Neural-network predictions for possibly hypothetical materials (not first-principles results).

We ran ML-r2SCAN+rVV10 on Ba2Sb2Pb2Se9 [P2/c] and found that its mean lattice thermal conductivity with one isotope of each element at 300 K by the Boltzmann equation in r2SCAN is 0.50 W/(m K). We ran ML-r2SCAN+U on NaCr₃Ni₂F₁₈ [C2, no. 5] (at T = 300 K) and found that its isotopically pure lattice thermal conductivity is 1.77 W/(m K). We ran ML-DFT (r2SCAN) on ZrSO₅ [C2/c, no. 15] (at T = 300 K) and found that its isotopically pure lattice thermal conductivity is 2.61 W/(m K). We ran ML-DFT (r2SCAN) on BaAl₄Se₇ [Pmn2₁, no. 31] (at T = 300 K) and found that its isotopically pure lattice thermal conductivity is 0.67 W/(m K). When Lu₂Si₂O₇ [Fd-3m, no. 227] (temperature: 300) is calculated with ML-DFT (r2SCAN), the mean lattice thermal conductivity with one isotope of each element at 300 K by the Boltzmann equation in r2SCAN is 6.0 W/(m K). When CeZnAsO [P4/nmm] (at 300 K) is calculated with ML-DFT (r2SCAN), the isotopically pure lattice thermal conductivity is 5.0 W/(m K). We ran ML-DFT (r2SCAN) on C₁₀H₁₂N₂O₇ [P1, no. 1] (temperature: 300) and found that its mean lattice thermal conductivity with one isotope of each element at 300 K by the Boltzmann equation in r2SCAN is 1.50 W/(m K). When RbY2Cu3S5 [P21/c] is calculated with ML-DFT (r2SCAN), the mean lattice thermal conductivity with one isotope of each element at 300 K by the Boltzmann equation in r2SCAN is 1.09 W/(m K). We ran ML-r2SCAN+rVV10 on Ca₄PNTe [Cmcm, no. 63] (at T = 300 K) and found that its isotopically pure lattice thermal conductivity is 2.78 W/(m K). We ran ML-DFT (r2SCAN) on Ca4ZrO6 [R-3c] and found that its mean lattice thermal conductivity with one isotope of each element at 300 K by the Boltzmann equation in r2SCAN is 2.08 W/(m K). When ZnIn₆Sb₈O₂₆ [P1, no. 1] (at T = 300 K) is calculated with ML-DFT (r2SCAN), the isotopically pure lattice thermal conductivity is 2.60 W/(m K). We ran ML-r2SCAN+rVV10 on Mn₄TeS₃ [P-1, no. 2] and found that its mean lattice thermal conductivity with one isotope of each element at 300 K by the Boltzmann equation in r2SCAN is 1.70 W/(m K).